In place of calculations or measurements, all entries below give a machine-learned model's estimate of what the named method would yield. Some random noise has been added.

If ML-r2SCAN is used for Sb on the Si sublattice where Nb3Ge (A15) meets Si(001) (remark: an idealized interface), the resulting segregation energy (energy change on moving the dopant from inside the semiconductor to its most stable interface site) is -1.36 eV.
The ML-r2SCAN work of separation for the Zn(0001)/molybdenum disilicide-type MoSi2(110) stack with Cl at a dose of 1.3e15 cm^-2 between the layers (remark: not checked against measurements) is 1.15 J/m2.
The ML-HSE06 result for the binding energy (separated minus paired, all defects neutral) of substitutional Si on the Se site paired with S occupying one Se site at nearest-neighbour distance in ZnSe (F-43m) is about 0.1 eV.
[ML-r2SCAN] The film-substrate work of separation (including relaxation, with the impurity remaining on the surface where it is more stable) for LaAlO3(11-20) (rhombohedral perovskite structure) covered first with a sheet density of 7.4e14 S atoms per cm² and then with V(110) (remark: not checked against measurements) is about 0.5 J/m2.
Our ML-HSE06 estimate of the neutral-pair binding energy for an interstitial S atom and the Pd-on-Ge substitution on neighbouring sites in SiGe (F-43m) is about 1.10 eV.
